Predictions of a model fitted to DFT for known or invented materials (not calculations):

ML-r2SCAN+rVV10 run on a-Sn–Zn–In–Ta–O (17.7 at.% Sn, 9.2 at.% Zn, 6.7 at.% In, 3.3 at.% Ta and 63 at.% O) (remark: a learned potential made the glass) finished: density = 6.69 g/cm³
ML-r2SCAN+rVV10 run on a-Hf–Ti–K–Zr–O (12.4 at.% Hf, 12 at.% Ti, 10.9 at.% K, 3.5 at.% Zr and 61.2 at.% O) (remark: a learned potential made the glass) finished: density = 5.53 g/cm³